Estimated by a model fitted to DFT

[ML-predicted HSE] diamond cubic Si [Fd-3m], As on Si's site next to Pd on Si's site: binding energy (positive if they attract) (As_Si(+1) + Pd_Si(-1) → As_Si–Pd_Si(0)) = 0.77 eV
[surrogate HSE] monoclinic zirconium(IV) oxide [P21/c, monoclinic], Cl-Al pair (Cl_i–Al_Zr): binding energy (positive if they attract) (Al_Zr(-1) + Cl_i(0) → Al_Zr–Cl_i(-1)) = 0.9 eV
[estimated HSE] alpha-quartz SiO2 [P3221], Te on O's site next to interstitial K: binding energy (positive if they attract) (Te_O(0) + K_i(-1) → Te_O–K_i(-1)) = 1.39 eV
[estimated HSE] A-type lanthanum sesquioxide, Na-Y pair (Na_i–Y_La): binding energy (positive if they attract) (between neutral defects) = 0.32 eV
[estimated HSE] monoclinic gallium sesquioxide, Sb-O pair (SbGa–OGa): binding energy (positive if they attract) (O_Ga(0) + Sb_Ga(+2) → O_Ga–Sb_Ga(+2)) = 0.65 eV
[ML-HSE] θ-Al2O3 [C2/m], Cl on O's site next to Sc on Al's site: binding energy (positive if they attract) (between neutral defects) = 0.43 eV
[ML-estimated HSE] monoclinic hafnium(IV) oxide, Nb-C pair (NbHf–CHf): binding energy (positive if they attract) (C_Hf(-1) + Nb_Hf(0) → C_Hf–Nb_Hf(-1)) = 0.73 eV
[ML-estimated HSE] 2H-moly disulfide [P63/mmc, hexagonal], Sr-P pair (SrMo–PMo): binding energy (positive if they attract) (P_Mo(-1) + Sr_Mo(0) → P_Mo–Sr_Mo(-1)) = 1.2 eV
[ML-predicted HSE] zinc-blende GaAs [F-43m], F on As's site next to N on As's site: binding energy (positive if they attract) (F_As(+2) + N_As(0) → F_As–N_As(+2)) = 0.31 eV
[estimated HSE] alpha-quartz germanium(IV) oxide [P3121, trigonal], H-Te pair (H_i–Te_O): binding energy (positive if they attract) (Te_O(0) + H_i(-1) → Te_O–H_i(-1)) = 0.91 eV
[ML-predicted HSE] zinc monoxide, Cl-P pair (Cl_i–P_O): binding energy (positive if they attract) (between neutral defects) = 2.15 eV
[ML-HSE] hexagonal boron nitride, Li-Mg pair (Li_i–Mg_B): binding energy (positive if they attract) (Fermi level at the valence band's top) = 0.45 eV
[ML-estimated HSE] zinc telluride, C-Sb pair (C_i–Sb_Zn): binding energy (positive if they attract) (Sb_Zn(-1) + C_i(-1) → Sb_Zn–C_i(-2)) = 0.43 eV
[ML-estimated HSE] aluminium nitride, vacancy-Mn pair (VAl–MnAl): binding energy (positive if they attract) (Mn_Al(-1) + v_Al(-3) → Mn_Al–v_Al(-4)) = -1.37 eV
[ML-estimated HSE] germanium, Zn-Al pair (ZnGe–AlGe): binding energy (positive if they attract) (Al_Ge(-1) + Zn_Ge(-2) + 2 h⁺ → Al_Ge–Zn_Ge(-1)) = -0.13 eV
[ML-HSE] β-Si3N4 [P63/m], P on Si's site next to Zr on Si's site: binding energy (positive if they attract) (P_Si(-1) + Zr_Si(0) → P_Si–Zr_Si(-1)) = 1.01 eV
[ML-HSE] wurtzite GaN [P63mc], Lu on Ga's site next to W on Ga's site: binding energy (positive if they attract) (between neutral defects) = 0.23 eV
[surrogate HSE] rutile (titanium(IV) oxide), Sc-Ga pair (ScTi–GaTi): binding energy (positive if they attract) (Ga_Ti(-1) + Sc_Ti(-1) → Ga_Ti–Sc_Ti(-2)) = -0.09 eV
[ML-HSE] 3C-carborundum, N-B pair (N_i–B_C): binding energy (positive if they attract) (B_C(+1) + N_i(+2) → B_C–N_i(+3)) = 3.22 eV
[surrogate HSE] tungstenite (tungsten(IV) sulfide) [P63/mmc, hexagonal], vacancy-Y pair (VW–YW): binding energy (positive if they attract) (Y_W(0) + v_W(0) → Y_W–v_W(0)) = 2.09 eV
[ML-HSE] diamond (carbon), K-Al pair (K_i–Al_C): binding energy (positive if they attract) (Al_C(0) + K_i(+1) → Al_C–K_i(+1)) = 0.85 eV
[surrogate HSE] c-diindium trioxide, Sn-K pair (SnIn–KIn): binding energy (positive if they attract) (K_In(-2) + Sn_In(+1) → K_In–Sn_In(-1)) = 0.88 eV
[ML-estimated HSE] CuAu-I ordered In0.5Ga0.5As [P-4m2, tetragonal], S-Mg pair (SAs–MgGa), chemically ordered alloy: binding energy (positive if they attract) (between neutral defects) = 1.36 eV
[ML-estimated HSE] 2H-tungsten(IV) selenide, Nb-In pair (NbW–InW): binding energy (positive if they attract) (between neutral defects) = 0.22 eV
[ML-HSE] tetragonal rutile tin(IV) oxide, Sr-I pair (SrSn–IO): binding energy (positive if they attract) (between neutral defects) = 3.63 eV
[ML-HSE] indium gallium zinc oxide [P2/m, monoclinic], Co-Ga pair (Co_i–Ga_Zn), chemically ordered alloy: binding energy (positive if they attract) (Ga_Zn(+1) + Co_i(+2) → Ga_Zn–Co_i(+3)) = -1.06 eV
[ML-predicted HSE] calcium difluoride [Fm-3m, cubic], Cl-Cd pair (Cl_i–Cd_Ca): binding energy (positive if they attract) (Cd_Ca(0) + Cl_i(0) → Cd_Ca–Cl_i(0)) = 0.42 eV
[surrogate HSE] magnesium monoxide, Sn-Na pair (SnMg–NaMg): binding energy (positive if they attract) (between neutral defects) = 4.65 eV
[ML-predicted HSE] indium monophosphide, Li-S pair (Li_i–S_P): binding energy (positive if they attract) (Fermi level at the valence band's top) = -0.44 eV